At the ML-DFT (r2SCAN) level, LaPt3Ga8 in P3m1, trigonal shows a minimum unscreened plasma energy over polarizations of 2.84 eV.